Approximate values from a learned model (not simulated directly)

| Crystal | Symmetry | Case | Functional | Remark | Result |
|---|---|---|---|---|---|
| PdO2 | Pmma | (012) surface | ML-r²SCAN+U+rVV10 | - | γ_surf 1.55 J m⁻² |
| 4H-SiC channel with an a-Al0.8Y0.2O1.29N0.14 dielectric | - | - | ML-r²SCAN with hybrid band edges | a learned potential made the glass; this method failed a lab check | conduction-band offset ΔE_c (Al0.8Y0.2O1.29N0.14 minus 4H-SiC) 0.79 eV |